Estimates for ideal, clean interfaces

crystal	theory	remark	W<sub>sep</sub> [J m⁻²]
R-3m Al<sub>4</sub>C<sub>3</sub> (0001)/P6<sub>3</sub>/mmc InGaO<sub>3</sub> (0001) junction	ML-estimated r2SCAN+rVV10	-	1.3
Fm-3m Cu (111)/Fm-3m CaTe (100) junction	ML-estimated r2SCAN+rVV10	this method failed a lab check: work of separation	1
Co(0001) on CaWO4(001) (scheelite structure)	ML-estimated r2SCAN+rVV10	this method failed a lab check: a work of adhesion's change between two substrates	1
I4/mmm TiAl<sub>3</sub> (101)/P-62m Pd<sub>2</sub>Ge (10-10) junction	ML-estimated r2SCAN+rVV10	-	3.5
I4<sub>1</sub>md TaAs (103)/C2/m NbSb<sub>2</sub> (10-1) junction	ML-estimated r2SCAN+rVV10	-	1
Pm-3m SrMg (100)/P6<sub>3</sub>/mmc K<sub>3</sub>As (0001) junction	ML-estimated r2SCAN+rVV10	this method failed a lab check: work of separation	0.8
Cmcm TiSi<sub>2</sub> (001)/Cmcm VB (111) junction	ML-estimated r2SCAN+rVV10	-	3.6
Fm-3m SnTe (110)/R-3m Ca<sub>2</sub>PI (10-14) junction	ML-estimated r2SCAN+rVV10	-	0.6